Learned estimates of DFT results:

tetragonal Si3Ge(112) [diamond structure (110)] on trigonal Pr2O3(01-11), fit 2
functional: ML-r2SCAN+rVV10 with HSE06 band edges
remark: 4f levels left out
E_v(Si3Ge) - E_v(Pr2O3): 3.20 eV

orthorhombic Sr3Sn2O7(100) on monoclinic Bi2Ti4O11(201)
functional: ML-r2SCAN+rVV10 with HSE06 band edges
E_v(Sr3Sn2O7) - E_v(Bi2Ti4O11): 0.03 eV

P63mc AlN(10-10) on R3m GeTe(11-20)
functional: ML-r2SCAN+rVV10 with HSE06 band edges
E_v(AlN) - E_v(GeTe): -2.72 eV

P-3m1 CaMg2As2(10-11) on Pca21 ZrO2(100)
functional: ML-r2SCAN+rVV10 with HSE06 band edges
E_v(CaMg2As2) - E_v(ZrO2): 4.05 eV

rhombohedral RbHoSe2(0001) on tetragonal LuVO4(100)
functional: ML-r2SCAN+rVV10 with HSE06 band edges
remark: 4f levels left out
E_v(RbHoSe2) - E_v(LuVO4): 4.02 eV

orthorhombic CsCuO(100) on rhombohedral TlBiS2(01-12)
functional: ML-r2SCAN+rVV10 with HSE06 band edges
E_v(CsCuO) - E_v(TlBiS2): 0.11 eV

cubic Li3NbO4(100) on cubic LaAlO3(110)
functional: ML-r2SCAN+rVV10 with HSE06 band edges
E_v(Li3NbO4) - E_v(LaAlO3): -0.24 eV

I4/mmm Ba2ZnN2(110) on Fm-3m SrSe(100)
functional: ML-r2SCAN+rVV10 with HSE06 band edges
E_v(Ba2ZnN2) - E_v(SrSe): 0.51 eV

R-3m RbDyO2(0001) on Ia-3 Dy2O3(110)
functional: ML-r2SCAN+rVV10 with HSE06 band edges
remark: 4f levels left out
E_v(RbDyO2) - E_v(Dy2O3): 2.30 eV

tetragonal BaTiO3(100) on cubic SrO(100)
functional: ML-r2SCAN+rVV10 with HSE06 band edges
E_v(BaTiO3) - E_v(SrO): 0.10 eV

Pa-3 RuTe2(100) on I-42d AgGaS2(101)
functional: ML-r2SCAN+rVV10 with HSE06 band edges
E_v(RuTe2) - E_v(AgGaS2): 0.15 eV

cubic La2Sn2O7(100) on trigonal MgAl2C2(10-11)
functional: ML-r2SCAN+rVV10 with HSE06 band edges
E_v(La2Sn2O7) - E_v(MgAl2C2): -3.26 eV

tetragonal PdS(001) on cubic BaSnO3(110)
functional: ML-r2SCAN+rVV10 with HSE06 band edges
E_v(PdS) - E_v(BaSnO3): 1.86 eV

cubic InAs(110) on cubic CaF2(110)
functional: ML-r2SCAN+rVV10 with HSE06 band edges
E_v(InAs) - E_v(CaF2): 5.26 eV

tetragonal AlInAs2(001) [zincblende (100)] on cubic SrZrO3(100)
functional: ML-r2SCAN+rVV10 with HSE06 band edges
E_v(AlInAs2) - E_v(SrZrO3): 2.03 eV

R-3m CaCN2(11-20) on Cmcm Ta3N5(001)
functional: ML-r2SCAN+rVV10 with HSE06 band edges
E_v(CaCN2) - E_v(Ta3N5): -0.52 eV

tetragonal LaSF(101) on tetragonal ZnIn2Se4(001), fit 2
functional: ML-r2SCAN+rVV10 with HSE06 band edges
E_v(LaSF) - E_v(ZnIn2Se4): -1.06 eV

P21/c Ca3WO6(10-1) on R-3m B(10-11)
functional: ML-r2SCAN+rVV10 with HSE06 band edges
E_v(Ca3WO6) - E_v(B): -3.78 eV

P2/c ZnWO4(110) on I41/amd CaCrO4(100)
functional: ML-r2SCAN+rVV10 with HSE06 band edges
E_v(ZnWO4) - E_v(CaCrO4): 0.20 eV

cubic K2Te(111) on cubic Cs2ZrCl6(111), fit 2
functional: ML-r2SCAN+rVV10 with HSE06 band edges
E_v(K2Te) - E_v(Cs2ZrCl6): 3.76 eV

P-4m2 AlInP2(100) [zincblende (110)] on R3m BaTiO3(11-20)
functional: ML-r2SCAN+rVV10 with HSE06 band edges
E_v(AlInP2) - E_v(BaTiO3): 3.22 eV

TiO2(112) (I4_1/amd) on orthorhombic SrZnO2(101)
functional: ML-r2SCAN+rVV10 with HSE06 band edges
E_v(TiO2) - E_v(SrZnO2): -1.63 eV

orthorhombic MgGeN2(010) on SiC(100) (F-43m)
functional: ML-r2SCAN+rVV10 with HSE06 band edges
E_v(MgGeN2) - E_v(SiC): -1.14 eV

rhombohedral Ca2AsI(0001) on trigonal AgScSe2(10-10)
functional: ML-r2SCAN+rVV10 with HSE06 band edges
E_v(Ca2AsI) - E_v(AgScSe2): 0.26 eV

tetragonal PdS(101) on hexagonal MoS2(0001)
functional: ML-r2SCAN+rVV10 with HSE06 band edges
E_v(PdS) - E_v(MoS2): -0.17 eV

hexagonal LaSeF(10-10) on tetragonal CuBSe2(101)
functional: ML-r2SCAN+rVV10 with HSE06 band edges
E_v(LaSeF) - E_v(CuBSe2): -0.81 eV

hexagonal BaAl2O4(0001) on tetragonal CuGaTe2(110)
functional: ML-r2SCAN+rVV10 with HSE06 band edges
E_v(BaAl2O4) - E_v(CuGaTe2): -3.09 eV

R-3m RbTmO2(0001) on Pna21 CdP2(100)
functional: ML-r2SCAN+rVV10 with HSE06 band edges
remark: 4f levels left out
E_v(RbTmO2) - E_v(CdP2): 0.63 eV

R-3m BaTiF6(10-10) on R-3c Ba3W2O9(11-23)
functional: ML-r2SCAN+rVV10 with HSE06 band edges
E_v(BaTiF6) - E_v(Ba3W2O9): -3.14 eV

cubic AlP(110) on GaSe(0001) (P6_3/mmc)
functional: ML-r2SCAN+rVV10 with HSE06 band edges
E_v(AlP) - E_v(GaSe): -0.73 eV

rhombohedral Ca2AsI(0001) on cubic ZnSe(111)B, fit 2
functional: ML-r2SCAN+rVV10 with HSE06 band edges
E_v(Ca2AsI) - E_v(ZnSe): 0.71 eV

Fm-3m Cs2ZrCl6(111) on I-42d CuInSe2(101)
functional: ML-r2SCAN+rVV10 with HSE06 band edges
E_v(Cs2ZrCl6) - E_v(CuInSe2): -2.52 eV